Estimated by a model fitted to DFT

With ML-estimated r²SCAN+rVV10, we obtain for P4/mmm TiAlN<sub>2</sub> (110) [rock salt (100)] on a R-3m KYS<sub>2</sub> (0001) substrate (remark: this method failed a lab check: work of separation) a work of separation of 0.11 J/m2.
With ML-estimated r²SCAN+rVV10, we obtain for P6/mmm tantalum diboride (0001) on a P4/nmm bismuth oxychloride (001) substrate (remark: this method failed a lab check: work of separation) a work of separation of 1.16 J/m2.
Calculations on Pm-3m HoTl (100) on a P6<sub>3</sub>/mmc tungsten diselenide (0001) substrate with ML-estimated r²SCAN+rVV10 (remark: this method failed a lab check: work of separation) yield a work of separation of 1.32 J/m2.
Calculations on P-3m1 palladium ditelluride (0001) on a P6<sub>3</sub>/mcm Sc<sub>5</sub>Si<sub>3</sub> (0001) substrate with ML-estimated r²SCAN+rVV10 yield a work of separation of 2.4 J/m2.
With ML-estimated r²SCAN+rVV10, we obtain for R-3m sodium lutetium sulfide (10-14) on a Pbca palladium disulfide (001) substrate a work of separation of 0.56 J/m2.
With ML-estimated r²SCAN+rVV10, we obtain for Pm-3m LuMg (111) on a Fm-3m hafnium dodecaboride (111) substrate a work of separation of 4.74 J/m2.
With ML-estimated r²SCAN+rVV10, we obtain for F-43m cadmium selenide (110) on an Immm RbO (001) substrate a work of separation of 0.3 J/m2.
With ML-estimated r²SCAN+rVV10, we obtain for aluminum (001)/zinc gallate (001) (spinel structure) (remark: this method failed a lab check: a work of adhesion's change between two substrates) a work of separation of 1.46 J/m2.
With ML-estimated r²SCAN+rVV10, we obtain for P63/mmc Mo2GaC(0001) on R-3m LiPb(11-20) a work of separation of 2.63 J/m2.
Calculations on I-43m Pd<sub>16</sub>S<sub>7</sub> (110) on a Pm-3m YZn (100) substrate with ML-estimated r²SCAN+rVV10 yield a work of separation of 4.25 J/m2.
Calculations on P4/nmm lanthanum copper oxyselenide (100) on a Fm-3m magnesium silicide (110) substrate with ML-estimated r²SCAN+rVV10 yield a work of separation of 0.91 J/m2.
With ML-estimated r²SCAN+rVV10, we obtain for Pm-3m YMg(100) on Pm-3m PaIr3(100) a work of separation of 4.3 J/m2.
Calculations on I4<sub>1</sub>/amd yttrium orthovanadate (100) on a Fm-3m zirconia (111) substrate with ML-estimated r²SCAN+rVV10 yield a work of separation of 1.21 J/m2.
Calculations on Pnnm platinum dioxide (110) on a P4/mmm potassium tetrachloroplatinate (001) substrate with ML-estimated r²SCAN+rVV10 yield a work of separation of 0.39 J/m2.
Calculations on Pm-3n Nb<sub>3</sub>Au (110) on a P6<sub>3</sub>/mmc titanium (10-11) substrate with ML-estimated r²SCAN+rVV10 yield a work of separation of 4.44 J/m2.
With ML-estimated r²SCAN+rVV10, we obtain for R-3m RbHoO<sub>2</sub> (10-14) on a P-3m1 Ho<sub>2</sub>O<sub>2</sub>Se (0001) substrate a work of separation of 0.85 J/m2.
With ML-estimated r²SCAN+rVV10, we obtain for Pm-3m Ni<sub>3</sub>Ge (111) on a Fm-3m rhodium (100) substrate a work of separation of 4.43 J/m2.
Calculations on Pmmn TaNi<sub>3</sub> (100) on a Pnma diniobium carbide (100) substrate with ML-estimated r²SCAN+rVV10 yield a work of separation of 4.21 J/m2.
Calculations on P4/mmm CuAu (101) on a Fm-3m magnesium oxide (100) substrate with ML-estimated r²SCAN+rVV10 (remark: this method failed a lab check: work of separation) yield a work of separation of 0.82 J/m2.
With ML-estimated r²SCAN+rVV10, we obtain for I4<sub>1</sub>22 cadmium diarsenide (110) on a R-3m RbErS<sub>2</sub> (10-14) substrate a work of separation of 0.66 J/m2.
Calculations on Pm-3m YMg (100) on a Fm-3m zirconium nitride (100) substrate with ML-estimated r²SCAN+rVV10 yield a work of separation of 2.1 J/m2.
Calculations on Pm-3m YPd<sub>3</sub> (111) on an I4/mcm copper dialuminide (110) substrate with ML-estimated r²SCAN+rVV10 yield a work of separation of 3.22 J/m2.
Calculations on R-3m Ba2PCl(10-14) on Pm-3m RbCaF3(110) with ML-estimated r²SCAN+rVV10 yield a work of separation of 0.53 J/m2.
Calculations on Pm-3m MgPd(110) on P42/mnm MgSb2O6(001) with ML-estimated r²SCAN+rVV10 (remark: this method failed a lab check: work of separation) yield a work of separation of 3.26 J/m2.